These calculated values have been blurred a little, so none is exact.

The approximate r²SCAN prediction for the activation energy of the diffusion coefficient of migration of the Ru_Pt–V_Pt pair in Pt (remark: The final single points moved r2SCAN's barrier by -0.27 eV, so it depends on the k-points, or on which electronic state a run finds) is 2.23 eV.
For the C-doped Cu Σ11(113) grain boundary (interstitial site 1, 2-fold cell), the approximate LDA (Quantum ESPRESSO, on a learned potential's structure, mesh ang: 48) per-defect segregation energy is -0.85 eV.
As for the vacancy–C complex (V_B–C_N) in h-BN (P6_3/mmc) (remark: C_N–v_B(-3) may not be converged; C_N–v_B can rearrange into a lower defect; v_B can rearrange into a lower defect), the E_b for (C_N-V_B)′′′ from C_N′ + V_B′′ (positive if bound) with approximate r²SCAN comes out at about -1.01 eV.
For a Co2MnSi(110)/scandium(III) telluride (001) junction (remark: this method failed a lab check: work of separation), approximate r²SCAN+rVV10 gives the work of separation as about 2.4 J/m^2.
What does approximate HSE06 give for the ΔE_m ([0 1 0] direction) of interstitial vanadium diffusion in Al2O3 (C2/m, θ-phase, +3 charge state, unpaired electrons: 2)? 0.44 eV.
With the approximate HSE06 functional, the E_b for neutral defects (positive if bound) for the vacancy–Zn complex (V_Ga–Zn_Ga) in monoclinic Ga2O3 (remark: Zn_Ga–v_Ga can rearrange into a lower defect; v_Ga can rearrange into a lower defect) works out to about 1.20 eV.
For sample 4 of the contact of amorphous Ti0.50(Si,Ge)0.50 on Si0.5Ge0.5 with Ge replaced by Ga at plane 4, site 3 (1 Ge and 3 Si neighbours), approximate HSE06+SOC gives the E_seg relative to the bulk as -0.44 eV.
Next is sample 2 of the contact of amorphous Co0.50Si0.50 on silicon with Si replaced by As at plane 4, site 2 (4 Si neighbours), where approximate r²SCAN (Ansatz, on VASP's structure, cells: 2) puts the change in electron Schottky barrier height at about -0.70 eV.
